Estimates from a network trained on simulations for materials that may not exist

ML-r2SCAN+U gives the (010) facet of Ni<sub>3</sub>S<sub>4</sub>O<sub>10</sub>Cl<sub>2</sub> (C2/m, No. 12) a mean in-plane tensile surface stress of 0.18 N/m.
ML-r2SCAN+rVV10 gives the (0001) facet of nickel thiogallate (P-3m1, No. 164) a mean in-plane tensile surface stress of 0.09 N/m.
ML-r2SCAN gives the (11-20) facet of Sc<sub>6</sub>Nb<sub>3</sub>Al<sub>19</sub>Ir<sub>8</sub>Pd<sub>3</sub> (P3m1, No. 156) a mean in-plane tensile surface stress of 2.03 N/m.
ML-r2SCAN gives the (10-10) facet of HfCoGe (P-62m, No. 189) a mean in-plane tensile surface stress of 2.11 N/m.
ML-r2SCAN predicts that the (010) facet of Al<sub>3</sub>O<sub>5</sub>H (C2/c, No. 15) has a mean in-plane tensile surface stress of 0.57 N/m.
ML-r2SCAN gives the (10-11) facet of Fe<sub>3</sub>SiGe (R-3m, No. 166) a mean in-plane tensile surface stress of 1.00 N/m.
ML-r2SCAN predicts that the (001) facet of SnSi<sub>2</sub> (Pnma, No. 62) has a mean in-plane tensile surface stress of 0.54 N/m.
ML-r2SCAN+U gives the (0001) facet of InGeTaO<sub>6</sub> (P312, No. 149) a mean in-plane tensile surface stress of -2.33 N/m.
ML-r2SCAN predicts that the (311) facet of V<sub>2</sub>AgPt<sub>3</sub> (Pmm2, No. 25) has a mean in-plane tensile surface stress of 2.17 N/m.
ML-r2SCAN+rVV10 predicts that the (10-10) surface of Cu3AlAs2 (P63/mmc) has a mean in-plane tensile surface stress of 1.03 N/m.
ML-r2SCAN predicts that the (100) surface of TaSbAu2O8 (Cmmm) has a mean in-plane tensile surface stress of 0.66 N/m.
ML-r2SCAN gives the (10-10) facet of ω-molybdenum a mean in-plane tensile surface stress of 3.25 N/m.